Estimated by a model fitted to DFT

With ML-predicted r2SCAN+rVV10, we obtain for orthorhombic ZrGe2 (010) on top of tetragonal MnIr (110) a work of separation of 4.5 J/m².
Calculations on Re (0001) bonded to Ta2O5 (100) with ML-predicted r2SCAN+rVV10 (remark: this method failed a lab check: a work of adhesion's change between two substrates) yield a work of separation of 1.3 J/m².
Calculations on cubic LuRh2 (111) on top of hexagonal Ti (0001) with ML-predicted r2SCAN+rVV10 yield a work of separation of 5.9 J/m².
Calculations on cubic PaN (111) on top of cubic YbHg (111) with ML-predicted r2SCAN+rVV10 yield a work of separation of 2.2 J/m².
Calculations on hexagonal Hf5Si3 (10-10) on top of orthorhombic ZnSiN2 (010) with ML-predicted r2SCAN+rVV10 (remark: this method failed a lab check: work of separation) yield a work of separation of 3.2 J/m².
Calculations on Ccce AuSn4(001) on I4/mmm Sr4As2O(001) with ML-predicted r2SCAN+rVV10 (remark: this method failed a lab check: work of separation) yield a work of separation of 1 J/m².
With ML-predicted r2SCAN+rVV10, we obtain for Pmmn RuB2(001) on P-3m1 CaCd2Sb2(01-11) (remark: this method failed a lab check: work of separation) a work of separation of 2.1 J/m².
Calculations on hexagonal Pd2Si (11-21) on top of tetragonal Mo5Si3 (110) with ML-predicted r2SCAN+rVV10 yield a work of separation of 3.6 J/m².